Machine-learning estimates, not calculations

* Cmcm DyCl3(001)/Pm-3m ScF3(100): estimated r2SCAN+rVV10 interface separation energy 0.5 J/m^2
* R-3m Ti8C5(0001)/Fm-3m Ag(100): estimated r2SCAN+rVV10 interface separation energy 3.3 J/m^2
* Cmcm Y3Ge4(001)/P21212 Pd7Se4(110): estimated r2SCAN+rVV10 interface separation energy 3.1 J/m^2
* P21/m ZrTe3(001)/Fm-3m Rh(100): estimated r2SCAN+rVV10 interface separation energy 2.1 J/m^2
* P63/mmc Ru(10-10)/P6/mmm NdGa2(10-11): estimated r2SCAN+rVV10 interface separation energy 4 J/m^2
* P42/mnm NiF2(101) on I-4 InPS4(100): estimated r2SCAN+rVV10 interface separation energy 0.3 J/m^2
* Fm-3m LiI(100)/F-43m BN(110): estimated r2SCAN+rVV10 interface separation energy 0.3 J/m^2
* C2/m Pt3Si(10-1)/P42/mnm ZnF2(100): estimated r2SCAN+rVV10 (remark: this method failed a lab check: work of separation) interface separation energy 0.6 J/m^2
* I41md NbP(001)/R-3m LaCuO2(11-20): estimated r2SCAN+rVV10 (remark: this method failed a lab check: work of separation) interface separation energy 2.4 J/m^2
* P63/mmc SrIn2P2(0001)/Fm-3m PbF2(111): estimated r2SCAN+rVV10 interface separation energy 0.5 J/m^2
* Fm-3m PbF2(111)/R-3m RbLaSe2(11-20): estimated r2SCAN+rVV10 interface separation energy 0.8 J/m^2
* Fm-3m TaN(100) on P63/mmc SrCuAs(10-10): estimated r2SCAN+rVV10 (remark: this method failed a lab check: work of separation) interface separation energy 1.2 J/m^2
* P-421c Pd4Se(100) on I4/mcm Nb5Si3(101): estimated r2SCAN+rVV10 interface separation energy 4.6 J/m^2
* Pm-3m LaZn(110)/R-3c NdAlO3(0001): estimated r2SCAN+rVV10 (remark: this method failed a lab check: work of separation) interface separation energy 1.7 J/m^2
* Fm-3m Cu(100)/P-3m1 CaCd2P2(10-11): estimated r2SCAN+rVV10 (remark: this method failed a lab check: work of separation) interface separation energy 1.5 J/m^2
* F-43m ErNiSb(110)/F-43m CuI(110): estimated r2SCAN+rVV10 interface separation energy 1.5 J/m^2
* Fm-3m Pt(100)/P-3m1 PtSe2(0001): estimated r2SCAN+rVV10 interface separation energy 1.8 J/m^2
* P63/mmc YCuO2(11-22)/R-3m LiRhO2(10-14): estimated r2SCAN+rVV10 interface separation energy 1.6 J/m^2
* interface between Ca(001) and B-terminated aluminium diboride-structured TaB2(0001): estimated r2SCAN+rVV10 (remark: this method has passed no lab check, and failed one on pairs that react) work of interfacial separation per unit area 2.9 J/m^2
* Pnma YScO3(100) on R3c BiFeO3(11-20): estimated r2SCAN+rVV10 interface separation energy 2.8 J/m^2
* Pa-3 PdSb2(111)/Pm-3m TmTl(111): estimated r2SCAN+rVV10 interface separation energy 2.7 J/m^2
* I4/mcm V5Si3(100)/Pm-3m HfRu(110): estimated r2SCAN+rVV10 interface separation energy 4.2 J/m^2
* Im-3m Ta(110) on P63/mmc GaSe(0001): estimated r2SCAN+rVV10 (remark: this method failed a lab check: work of separation) interface separation energy 1.7 J/m^2
* Hf(0001) on Si-ended V3Si(111) (A15 structure): estimated r2SCAN+rVV10 (remark: this method has passed no lab check, and failed one on pairs that react) work of interfacial separation per unit area 4 J/m^2
* P63/mmc Tc(10-11)/P63/mmc Pt2B(0001): estimated r2SCAN+rVV10 interface separation energy 4.7 J/m^2
* P63/mmc ZrNi3(10-10)/P6/mmm YSi2(10-11): estimated r2SCAN+rVV10 interface separation energy 3.4 J/m^2
* Fm-3m HoAs(100) on Pnnm FeSe2(101): estimated r2SCAN+rVV10 (remark: this method failed a lab check: work of separation) interface separation energy 1.2 J/m^2
* Pm-3n V3Sb(110)/Fd-3m ZnRh2O4(110): estimated r2SCAN+rVV10 (remark: this method failed a lab check: work of separation) interface separation energy 5.8 J/m^2
* Pnma MoGe2(100)/Pa-3 PdAs2(100): estimated r2SCAN+rVV10 interface separation energy 2.1 J/m^2
* Fm-3m Pd(100)/P63/mmc La(0001): estimated r2SCAN+rVV10 interface separation energy 4.3 J/m^2
* Fd-3m Bi2Ru2O7(111)/R-3m SrSn2As2(0001): estimated r2SCAN+rVV10 interface separation energy 1 J/m^2
* Pnma NiGe(101) on Fm-3m Au(110): estimated r2SCAN+rVV10 interface separation energy 2.4 J/m^2